compound; symmetry; functional; estimated bandgap energy [eV]
monoclinic K3VO4; P21/c; ML-DD-r2SCANH with spin-orbit coupling; 7.7
monoclinic AgZnInSe3; Cc; ML-GW (G0W0 from r2SCAN); 1.2
orthorhombic Li2AcTcN4; Pmn21; ML-HSE; 2.9
orthorhombic Ca3CuO4; Pmmm; ML-DD-r2SCANH with spin-orbit coupling; 3.5
orthorhombic Gd2SnO; Pbam; ML-HSE; 0.0
Cu4MnO8; C2/m; ML-HSE; 0.6
rhombohedral PbTi(BO3)2; R-3; ML-HSE; 3.9
orthorhombic Li9Mn2AlNF13; Pnnm; ML-HSE; 4.2
orthorhombic SnTeSe3; Pnma; ML-HSE06 with spin-orbit coupling; 0.5
tetragonal Rb4LiNp3O12; I-4; ML-HSE; 2.9
monoclinic AuIn2Te3; C2/m; ML-HSE; 0.4
rhombohedral RbBi2N7O21; R3m; ML-HSEsol; 4.7
orthorhombic RbGd2AgS4; Cmcm; ML-HSE; 2.3
HgAl2SiAs4; P-42m; ML-HSE; 1.2
Na5OsO6; C2/m; ML-DD-r2SCANH with spin-orbit coupling; 2.0
orthorhombic SrZrIn2O6; Amm2; ML-G0W0 with spin-orbit coupling; 4.1